formula  functional  remark  conduction-band edge of the second layer above that of the first layer [eV]
In0.1875Al0.6875Ga0.125P/AlAs on In0.375Ga0.625As(001)  ML-HSE06+SOC  this method failed a lab check  0.20
Hg$_{x}$Zn$_{1-x}$S (x = 0.5)–Al$_{x}$Ga$_{1-x}$As (x = 0.25) heterointerface grown on ZnSe(001)  ML-HSE06+SOC  this method failed a lab check  0.96
InAs$_{1-x}$P$_{x}$ (x = 0.4375)–In$_{0.5}$Al$_{0.3125}$Ga$_{0.1875}$As heterointerface grown on GaAs(110)  ML-HSE06+SOC  this method failed a lab check  0.34
ZnSe$_{1-x}$Te$_{x}$ (x = 0.9375)–CdS$_{0.25}$Se$_{0.6875}$Te$_{0.0625}$ heterointerface grown on ZnTe(001)  ML-HSE06+SOC  this method failed a lab check  -1.25